Surrogate-model predictions

* Pm-3m YAg (111)/Pm-3m Ba3SnO (111): ML-estimated r2SCAN+rVV10 work of separation (WoS) 1.58 J/m2
* NiAl(110) on Sr-ended SrHfO3(010) (orthorhombic perovskite structure): ML-estimated r2SCAN+rVV10 (remark: this method failed a lab check: a work of adhesion's change between two substrates) interfacial cleavage energy 1.09 J/m2
* I4/mmm NbGa3 (101)/P4/mmm CoPt (101): ML-estimated r2SCAN+rVV10 work of separation (WoS) 3.59 J/m2
* P21/m Ta2Se3 (10-1)/Pn-3m Cu2O (110): ML-estimated r2SCAN+rVV10 (remark: this method failed a lab check: work of separation) work of separation (WoS) 0.88 J/m2
* P63/mmc V2GaC (10-10)/Pnma BaCeO3 (001): ML-estimated r2SCAN+rVV10 (remark: this method failed a lab check: work of separation) work of separation (WoS) 1.42 J/m2
* Pm-3m NiAl (110)/P4/mmm NbIr (101): ML-estimated r2SCAN+rVV10 work of separation (WoS) 3.84 J/m2
* I4/mcm BaTe2 (101)/C2/c Y2SiO5 (10-1): ML-estimated r2SCAN+rVV10 work of separation (WoS) 0.91 J/m2
* P21/c Ba2TiO4 (001)/P-3m1 Pr2O2S (01-11): ML-estimated r2SCAN+rVV10 work of separation (WoS) 0.79 J/m2
* Fm-3m Co2FeSi (110)/Pnma NdGaO3 (001): ML-estimated r2SCAN+rVV10 (remark: this method failed a lab check: work of separation) work of separation (WoS) 1.95 J/m2
* P63/mmc Zn(0001) on P2/c ScNbO4(010): ML-estimated r2SCAN+rVV10 (remark: this method failed a lab check: work of separation) work of separation (WoS) 0.57 J/m2
* Pnma TiB (101)/I4/mcm Ta2Si (101): ML-estimated r2SCAN+rVV10 work of separation (WoS) 4.79 J/m2
* Ce(111) on PbF2(110) (fluorite structure): ML-estimated r2SCAN+rVV10 (remark: this method failed a lab check: a work of adhesion's change between two substrates) interfacial cleavage energy 2.17 J/m2